Estimated by a model fitted to DFT

Within surrogate HSE06, one Be atom in place of a host C atom and an extra K atom between lattice sites side by side in cubic diamond (C) is found to have a E_B (neutral) of 6.63 eV.
A complex of a tungsten atom occupying a zirconium site and yttrium on the zirconium site in m-ZrO2 was studied in ML-HSE06, where its binding energy at E_F = the conduction band's bottom equals -0.12 eV.
Within estimated HSE06, a nearest-neighbor pair of O on the Si site and As in place of one Ge atom in SiGe, ordered as zinc blende (the real alloy is random) is found to have an equilibrium binding energy at the conduction band's bottom of 1.6 eV.
Within estimated HSE06, a single In atom replacing Hf directly beside the Si-on-Hf substitution in HfO2 in Pca21 (remark: shallow levels aren't counted) is found to have a transition level above valence band (+2/+1) of 0.41 eV.
Within ML-predicted HSE06, Cd on the Ga sublattice immediately neighbouring Ge at a site normally held by Ga in monoclinic Ga2O3 (remark: shallow levels aren't counted) is found to have a +1/0 charge-state transition energy above the VBM of 0.59 eV.
The Cu_Ti-Ga_Ti pair in anatase TiO2 in I41/amd was studied in ML-HSE06, where its fixed-charge binding energy (q = -1) equals 0.41 eV.
A nearest-neighbor pair of a Cr_i interstitial and a Ge_Al substitution in rhombohedral LaAlO3 was studied in ML-HSE06, where its binding energy (positive if they attract) (Fermi level at the valence band's top) equals -0.53 eV.
Within estimated r2SCAN, Nb atom at an interstitial site, q = +1 in Ge in Fd-3m (diamond-cubic) is found to have a migration enthalpy of 1.34 eV.
Within estimated HSE06, the O_F-S_F complex in fluorite CaF2 (remark: shallow levels aren't counted) is found to have a ε(+2/+1) − E_V of 3.07 eV.
Within estimated r2SCAN, La(i) in charge state +3 in GaP in F-43m (zinc-blende) is found to have a migration barrier of 1.47 eV.
Within ML-HSE06, the V_N-Fe_i pair in BN in F-43m is found to have an energy lowering upon pairing, v_N(+1) + Fe_i(+2) → v_N–Fe_i(+3) of 0.12 eV.
Interstitial N diffusion in Si in Fd-3m (diamond-cubic, charge 0) was studied in estimated HSE06, where its migration barrier equals 1.18 eV.